Compound, Symmetry, Theory, Remark, Result
amorphous SiO2/HfO2 with an oxide layer of 75% Li and 25% Gd, -, ML-r2SCAN, a learned potential made the glass; this method failed a lab check; the HfO2 is largely crystalline, ΔVth -0.77 V
Hf3PbC2Te, Pmm2, ML-r2SCAN, -, enthalpy of formation -0.8 eV atom⁻¹